Estimated by a model fitted to DFT

4H-SiC, complex of a silicon-on-carbon antisite and a substitutional zinc impurity at the silicon site (SiC–ZnSi) | surrogate HSE06 | pairing energy (Si_C• + Zn_Si• → (Si_C–Zn_Si)••, positive = bound): 2.62 eV
monoclinic HfO2 (space group P21/c), P on O's site next to Sn on Hf's site | estimated HSE06 (remark: shallow levels aren't counted) | trap level Et − Ev (-/3-): 4.94 eV